Learned estimates of DFT results for materials that may not exist (not first-principles results):

ML-r2SCAN+rVV10 with HSE06 band edges run on cubic cesium hydride (100)/rhombohedral SmSI(0001) interface (remark: 4f levels left out) finished: conduction offset (film less substrate) = 2.38 eV
ML-r2SCAN+rVV10 with HSE06 band edges run on trigonal SrMg2As2(0001)/tetragonal germanium dioxide (110) interface finished: conduction offset (film less substrate) = 1.36 eV
ML-r2SCAN+rVV10 with HSE06 band edges run on P-421m BaTe3(001) on Fm-3m CaSe(100) finished: conduction offset (film less substrate) = -2.21 eV
ML-r2SCAN+rVV10 with HSE06 band edges run on hexagonal boron nitride (0001)/pyrochlore lanthanum stannate (100) interface finished: conduction offset (film less substrate) = 1.28 eV
ML-r2SCAN+rVV10 with HSE06 band edges run on α-BiNbO4(010)/orthorhombic silver sulfate (001) interface finished: conduction offset (film less substrate) = 0.67 eV
ML-r2SCAN+rVV10 with HSE06 band edges run on Cmcm Sr3Sn2O7(100) on R-3m GeSb2Te4(0001) finished: conduction offset (film less substrate) = 2.68 eV
ML-r2SCAN+rVV10 with HSE06 band edges run on silicon carbide (110) (F-43m)/cubic germanium(100) interface finished: conduction offset (film less substrate) = -0.16 eV
ML-r2SCAN+rVV10 with HSE06 band edges run on monoclinic Bi2Se3O10(100)/cubic strontium oxide (100) interface finished: conduction offset (film less substrate) = -1.77 eV
ML-r2SCAN+rVV10 with HSE06 band edges run on monoclinic tantalum pentoxide (100)/rhombohedral cesium oxide (0001) interface finished: conduction offset (film less substrate) = -1.85 eV
ML-r2SCAN+rVV10 with HSE06 band edges run on orthorhombic gadolinium aluminate (100)/cubic barium stannate (100) interface (remark: 4f levels left out) finished: conduction offset (film less substrate) = 4.25 eV
ML-r2SCAN+rVV10 with HSE06 band edges run on I4/mmm Th2N2Te(103) on Pnnm OsAs2(001) finished: conduction offset (film less substrate) = 0.42 eV
ML-r2SCAN+rVV10 with HSE06 band edges run on cubic cadmium telluride (110)/rhombohedral KNdTe2(0001) interface (remark: 4f levels left out) finished: conduction offset (film less substrate) = -2.08 eV
ML-r2SCAN+rVV10 with HSE06 band edges run on cubic strontium oxide (100)/cubic silicon(100) interface, coincidence cell 2 finished: conduction offset (film less substrate) = 0.73 eV
ML-r2SCAN+rVV10 with HSE06 band edges run on P21/m V2O5(001) on Pnnm FeSe2(010), fit 3 finished: conduction offset (film less substrate) = -0.95 eV
ML-r2SCAN+rVV10 with HSE06 band edges run on cubic boron arsenide (110)/tetragonal bismuth oxytelluride (101) interface finished: conduction offset (film less substrate) = 1.25 eV
ML-r2SCAN+rVV10 with HSE06 band edges run on rhombohedral cesium dichloroiodide (10-11)/monoclinic AlGa3N4(010) [wurtzite (11-20)] interface finished: conduction offset (film less substrate) = -0.80 eV